Predictions of a model fitted to DFT for real and hypothetical materials.

amorphous As67Al23Ba10 oxide | an ML model of a learned potential | mass density ρ$_m$ 3.6 g/cc